Approximate values from a learned model for possibly hypothetical materials (not calculations)

ML-r2SCAN predicts that HfPd2 (Pbcm) has a rms Fermi velocity of 4.05 ×10⁵ m/s.
ML-r2SCAN predicts that C2Hf3Si (P6_3/mmc) has a rms Fermi velocity of 7.02 ×10⁵ m/s.
ML-r2SCAN predicts that Mg2Ni2Ta (Immm) has a rms Fermi velocity of 4.94 ×10⁵ m/s.
ML-r2SCAN predicts that RuScZr (C2/m) has a rms Fermi velocity of 3.42 ×10⁵ m/s.
ML-r2SCAN predicts that Ge2Pt4Sr3 (C2/m) has a rms Fermi velocity of 4.93 ×10⁵ m/s.
ML-r²SCAN+rVV10 gives Cd3Na2Y2 (I4/mmm) a rms Fermi velocity of 4.76 ×10⁵ m/s.
ML-r2SCAN predicts that TaMn11Au2Al2 (R-3m) has a rms Fermi velocity of 1.83 ×10⁵ m/s.
ML-r2SCAN gives Ag4Ba3In2 (C2/m) a rms Fermi velocity of 3.74 ×10⁵ m/s.